Estimates from a network trained on simulations for real and hypothetical materials (not first-principles results):

Crystal; Space group; Theory; Result
ZnNiP2O7; P-1, no. 2; ML-r2SCAN+U; enthalpy of formation -2.19 eV atom⁻¹
Sc2HfN3; Immm, no. 71; ML-GGA-PBEsol; incompressibility 242 GPa